Approximate values from a learned model for materials that may not exist (not first-principles results).

With ML-r²SCAN+rVV10, we obtain for Fm-3m Xe(111) on Pnma Sr2Ge(001) (remark: this method failed a lab check) a work of separation (WoS) of 0.14 J m-2.

With ML-r²SCAN+rVV10, we obtain for dimolybdenum nitride (001)/zinc oxide (101̄0) (remark: this method failed a lab check) a work of separation (WoS) of 2.11 J m-2.

With ML-r²SCAN+rVV10, we obtain for molybdenum monocarbide (101̄0)/cobalt disilicide (111) (remark: this method failed a lab check) a work of separation (WoS) of 3.64 J m-2.

Calculations on iron monoboride (001)/tungsten disilicide (001) with ML-r²SCAN+rVV10 (remark: this method failed a lab check) yield a work of separation (WoS) of 3.77 J m-2.

Calculations on nickel antimonide (0001)/lanthanum oxytelluride (101) with ML-r²SCAN+rVV10 (remark: this method failed a lab check) yield a work of separation (WoS) of 1.38 J m-2.

Calculations on P4/mmm TiAlN2(001) [rock salt (100)] on I4/mmm Sr3Ti2O7(001) with ML-r²SCAN+rVV10 (remark: this method failed a lab check) yield a work of separation (WoS) of 1.61 J m-2.

With ML-r²SCAN+rVV10, we obtain for Pm-3m LuMg(100) on Fm-3m CoSi2(111) (remark: this method failed a lab check) a work of separation (WoS) of 3.56 J m-2.

Calculations on silicon(100)/BaMg₂Sb₂(0001) with ML-r²SCAN+rVV10 (remark: this method failed a lab check) yield a work of separation (WoS) of 1.23 J m-2.

Calculations on hexagonal silicon nitride (101̄0)/silver hexafluorotantalate (102) with ML-r²SCAN+rVV10 (remark: this method failed a lab check) yield a work of separation (WoS) of 1.68 J m-2.

Calculations on Ag₂BaGeS₄(001)/niobium diarsenide (201̄) with ML-r²SCAN+rVV10 (remark: this method failed a lab check) yield a work of separation (WoS) of 0.77 J m-2.

Calculations on hexagonal gallium nitride (112̄0)/platinum monogermanide (101) with ML-r²SCAN+rVV10 (remark: this method failed a lab check) yield a work of separation (WoS) of 1.90 J m-2.

With ML-r²SCAN+rVV10, we obtain for dinickel silicide (001)/InGaAs₂(100) [zincblende (110)] (remark: this method failed a lab check) a work of separation (WoS) of 1.91 J m-2.

Calculations on lanthanum tantalate (001)/magnesium sulfide (100) with ML-r²SCAN+rVV10 (remark: this method failed a lab check) yield a work of separation (WoS) of 0.82 J m-2.

Calculations on Ti₅Te₄(110)/calcium oxide (100) with ML-r²SCAN+rVV10 (remark: this method failed a lab check) yield a work of separation (WoS) of 0.66 J m-2.

Calculations on lanthanum vanadate (001)/Ca₃VN₃(010), lattice match 2 with ML-r²SCAN+rVV10 (remark: this method failed a lab check) yield a work of separation (WoS) of 1.12 J m-2.

Calculations on tetrapalladium sulfide (100)/SrCu₂O₂(101) with ML-r²SCAN+rVV10 (remark: this method failed a lab check) yield a work of separation (WoS) of 1.91 J m-2.

Calculations on nickel(111)/Ag₃Pd(110) [Pm3̄m], lattice match 2 with ML-r²SCAN+rVV10 (remark: this method failed a lab check) yield a work of separation (WoS) of 3.01 J m-2.

With ML-r²SCAN+rVV10, we obtain for Fm-3m PbS(100) on Cm ScAl3N4(010) [wurtzite (11-20)] (remark: this method failed a lab check) a work of separation (WoS) of 1.00 J m-2.

With ML-r²SCAN+rVV10, we obtain for titanium nitride (100)/NbIr(110) (remark: this method failed a lab check) a work of separation (WoS) of 2.91 J m-2.

Calculations on Pt₃Te₄(0001)/PdGa(100) with ML-r²SCAN+rVV10 (remark: this method failed a lab check) yield a work of separation (WoS) of 1.08 J m-2.

With ML-r²SCAN+rVV10, we obtain for R-3m PdCoO2(0001) on Fd-3m C(110), fit 2 (remark: this method failed a lab check) a work of separation (WoS) of 5.02 J m-2.

Calculations on SrPd₂(110)/niobium diantimonide (201̄) with ML-r²SCAN+rVV10 (remark: this method failed a lab check) yield a work of separation (WoS) of 2.20 J m-2.

Calculations on silicon ditelluride (011̄1)/hexagonal cobalt(0001), lattice match 2 with ML-r²SCAN+rVV10 (remark: this method failed a lab check) yield a work of separation (WoS) of 2.15 J m-2.

Calculations on lithium(110)/diiron boride (101) with ML-r²SCAN+rVV10 (remark: this method failed a lab check) yield a work of separation (WoS) of 2.22 J m-2.

With ML-r²SCAN+rVV10, we obtain for neodymium monoselenide (100)/lanthanum phosphide (100) (remark: this method failed a lab check) a work of separation (WoS) of 1.02 J m-2.

With ML-r²SCAN+rVV10, we obtain for Nb₃Pt(111)/Nb₆C₅(021) (remark: this method failed a lab check) a work of separation (WoS) of 4.63 J m-2.

Calculations on Pnma LaScO3(001) on P63/mmc MoSe2(0001) with ML-r²SCAN+rVV10 (remark: this method failed a lab check) yield a work of separation (WoS) of 0.42 J m-2.

Calculations on hexagonal lanthanum(0001)/Ta₃B₂(100) with ML-r²SCAN+rVV10 (remark: this method failed a lab check) yield a work of separation (WoS) of 3.28 J m-2.

Calculations on calcium hydride iodide (001)/TiAlN₂(110) [rock salt (100)], lattice match 3 with ML-r²SCAN+rVV10 (remark: this method failed a lab check) yield a work of separation (WoS) of 0.41 J m-2.

Calculations on Imma BaAg2(011) on Fm-3m Ni(100) with ML-r²SCAN+rVV10 (remark: this method failed a lab check) yield a work of separation (WoS) of 2.16 J m-2.

With ML-r²SCAN+rVV10, we obtain for strontium telluride (100)/hexagonal silicon nitride (101̄0) (remark: this method failed a lab check) a work of separation (WoS) of 1.20 J m-2.

With ML-r²SCAN+rVV10, we obtain for PtSb(101̄1)/Sr₂PdF₆(100) [Cmce] (remark: this method failed a lab check) a work of separation (WoS) of 0.59 J m-2.